Learned estimates of DFT results for known or invented materials (not calculations).

When NdZn(110) deposited on BaNiF6(10-10) is calculated with ML-r2SCAN+rVV10 with HSE06 band edges (remark: this method failed a lab check; 4f levels left out), the barrier height Φ_Bn is 0.45 eV.

When P63/mmc AuSn(0001) on R-3m MgCN2(01-12) is calculated with ML-r2SCAN+rVV10 with HSE06 band edges (remark: this method failed a lab check), the barrier height Φ_Bn is 2.65 eV.

We ran ML-r2SCAN+rVV10 with HSE06 band edges on ZrTe(10-11) deposited on NaYS2(10-14), fit 4 (remark: this method failed a lab check) and found that its barrier height Φ_Bn is 0.33 eV.

We ran ML-r2SCAN+rVV10 with HSE06 band edges on Co2Al9(001) deposited on InP(110) (remark: this method failed a lab check) and found that its barrier height Φ_Bn is 0.42 eV.

When Cu(110) deposited on CaSe(100) is calculated with ML-r2SCAN+rVV10 with HSE06 band edges (remark: this method failed a lab check), the barrier height Φ_Bn is 0.77 eV.

We ran ML-r2SCAN+rVV10 with HSE06 band edges on CuMnAs(100) deposited on Ba4As2O(001) (remark: this method failed a lab check) and found that its barrier height Φ_Bn is 0.33 eV.

When TiN(100) deposited on MgTiO3(0001) is calculated with ML-r2SCAN+rVV10 with HSE06 band edges (remark: this method failed a lab check), the barrier height Φ_Bn is 0.64 eV.

When C2/c Ta6S(100) on Pm-3m KZnF3(100), fit 2 is calculated with ML-r2SCAN+rVV10 with HSE06 band edges (remark: this method failed a lab check), the barrier height Φ_Bn is 1.81 eV.

We ran ML-r2SCAN+rVV10 with HSE06 band edges on P63/mmc NbSe2(0001) on Fm-3m CoO(100) (remark: this method failed a lab check) and found that its barrier height Φ_Bn is 2.40 eV.

We ran ML-r2SCAN+rVV10 with HSE06 band edges on Fm-3m ThN(100) on P63mc CdS(11-20) (remark: this method failed a lab check) and found that its barrier height Φ_Bn is -0.01 eV.

When FeRh(100) deposited on PbBi2S4(001) is calculated with ML-r2SCAN+rVV10 with HSE06 band edges (remark: this method failed a lab check), the barrier height Φ_Bn is -0.21 eV.

When PtGe(001) deposited on Ge4As2Te7(0001) is calculated with ML-r2SCAN+rVV10 with HSE06 band edges (remark: this method failed a lab check), the barrier height Φ_Bn is 0.05 eV.